Estimated by a model fitted to DFT

- orthorhombic HfO2 (Pca21), complex formed by a hafnium antisite on the oxygen site and molybdenum at the hafnium position (Hf_O–Mo_Hf): ML-estimated HSE06 (remark: shallow levels aren't counted) transition level above valence band (-1/-2) 4.63 eV
- zinc-blende AlAs, selenium–vacancy pair moving on the arsenic sublattice, q=+2: ML-estimated HSE06 migration barrier 2.6 eV
- SiC (F-43m), Sr migration by the vacancy mechanism, 3C, on C's site, paired with a vacancy of C, charge 0: surrogate r²SCAN migration barrier 5.11 eV
- wurtzite GaN (P63mc), Sn on Ga's site next to interstitial Mn: ML-HSE06 binding energy (positive if they attract) (Sn_Ga(+1) + Mn_i(+3) → Sn_Ga–Mn_i(+4)) -1.74 eV
- zinc-blende CdTe, complex formed by chlorine at the tellurium position and oxygen at the tellurium position (Cl_Te–O_Te): surrogate HSE06 binding energy (positive if they attract) (Cl_Te(+1) + O_Te(0) → Cl_Te–O_Te(+1)) 0.2 eV
- m-O2Zr, complex formed by interstitial cobalt and interstitial hydrogen (Co_i–H_i): ML-estimated HSE06 binding energy (positive if they attract) (Co_i(+1) + H_i(+1) → Co_i–H_i(+2)) 0.04 eV
- diamond (C), complex formed by a native carbon interstitial and interstitial nitrogen (C_i–N_i): ML-estimated HSE06 binding energy (positive if they attract) (Fermi level at mid-gap) 4.86 eV
- diamond cubic Si, complex formed by interstitial cobalt and interstitial oxygen (Co_i–O_i): ML-HSE06 binding energy (positive if they attract) (Co_i(+1) + O_i(0) → Co_i–O_i(+1)) 0.41 eV
- wurtzite OZn (P63mc), complex formed by yttrium at the zinc position and a native zinc interstitial (Y_Zn–Zn_i): ML-predicted HSE06 (remark: shallow levels aren't counted) transition level above valence band (+2/+1) 2.21 eV
- alpha-quartz O2Si, complex formed by scandium at the silicon position and interstitial sodium (Sc_Si–Na_i): estimated HSE06 binding energy (positive if they attract) (Sc_Si(-1) + Na_i(+1) → Sc_Si–Na_i(0)) 1.32 eV
- 2H-MoS2 (P63/mmc), O on S's site next to interstitial Cr: ML-estimated HSE06 binding energy (positive if they attract) (Fermi level at the valence band's top) 0.11 eV
- hafnon (HfO4Si), complex formed by yttrium at the hafnium position and interstitial carbon (Y_Hf–C_i): surrogate HSE06 binding energy (positive if they attract) (Y_Hf(-1) + C_i(-2) → Y_Hf–C_i(-3)) -0.5 eV